Estimates for ideal, clean interfaces

Compound; Method; Remark; Result
orthorhombic TiGe2 (010) deposited on cubic PbSe (111); estimated r2SCAN+rVV10; this method failed a lab check: work of separation; work per unit area to separate the interface into two free surfaces 0.71 J m-2
Tl(0001) on CaWO4(001) (scheelite structure); estimated r2SCAN+rVV10; this method failed a lab check: a work of adhesion's change between two substrates; reversible work per unit area to separate the interface into two free surfaces 0.36 J m-2
hexagonal Pt2Ge (10-10) deposited on tetragonal W5Si3 (110); estimated r2SCAN+rVV10; -; work per unit area to separate the interface into two free surfaces 3.83 J m-2
Fm-3m Ag(111) on I-42d CdSnAs2(110); estimated r2SCAN+rVV10; this method failed a lab check: work of separation; work per unit area to separate the interface into two free surfaces 1.22 J m-2
rhombohedral Ba3As2O8 (0001) deposited on orthorhombic LaInO3 (110); estimated r2SCAN+rVV10; -; work per unit area to separate the interface into two free surfaces 1.16 J m-2
hexagonal Hf (0001) deposited on tetragonal Pd4S (100); estimated r2SCAN+rVV10; -; work per unit area to separate the interface into two free surfaces 4.91 J m-2
P63/mmc AlTi4N3(0001) on Fm-3m CaO(100); estimated r2SCAN+rVV10; this method failed a lab check: work of separation; work per unit area to separate the interface into two free surfaces 0.94 J m-2
Heusler Co2MnGe (100) deposited on cubic TiN (100); estimated r2SCAN+rVV10; -; work per unit area to separate the interface into two free surfaces 3.23 J m-2